Sn2Co5Fe2Al6Sc2 in P-62m was studied in ML-r²SCAN, where its predicted energy band gap equals 0.00 eV.